# Estimates from a network trained on simulations for real and hypothetical materials (not simulated directly)

ML-DFT (r2SCAN) predicts that Sr6GeF12 [R-3, no. 148] has a longitudinal acoustic velocity of 4.54 km/s.